Estimates, from a fitted model

ML-estimated photoelectric work function [eV]:
Ga₆GeSe₁₁ is 5.3
LaP₆ is 4.0
Ir₀.₂₀₁Rh₀.₄₆₉S₂ is 5.3
Nb₃.₉Ge₀.₁ is 4.3
Zn₀.₆Co₀.₄S is 5.1
Fm3̄m SrB is 2.4
Mn₂O is 4.0
HfPd2 is 4.4
Im3̄m NbY is 3.4
Cmcm YO₃ is 5.2
magnesium hexaboride (MgB₆) is 4.1
Zr₂SnS₆ is 5.3
Si₀.₉₉Ge₀.₀₁ is 4.9
Rh₀.₉₉V₀.₀₁ is 5.3
LiEu₄C₃I₃S₆ is 4.0
Cu2SbH4CS3As is 4.9
GdTi2Rh is 3.5
ZrH6CNF3 is 4.9
Pm3̄m OH₆NHgCl₃ is 5.2
Sr₃Al₂TlP₅ is 4.0
ZrS₁.₃Se₀.₇ is 5.3
TbCrWO6 is 4.9
Mn0.9B0.1 is 4.2
B₆La₀.₅Sr₀.₅ is 2.6
Ba₃Ge(SbSe₄)₂ is 4.7
Mn₃Cr₂S₆O₁₈ is 5.3
P21/c Cs2Yb6P3 is 2.0
Mn(AlTe₂)₂ is 4.9
NaSr₂N₄ is 2.8
CrMn₂ is 4.1
ErTm₃O₆ is 3.9
B₆Pt is 5.4